Approximate values from a learned model for possibly hypothetical materials (not simulated directly)

Formula & Symmetry & Functional & Shear modulus μ [GPa] \\
\hline
La$_2$Pa$_3$B$_5$Au$_5$ & No. 176 & ML-r2SCAN & 43.5 \\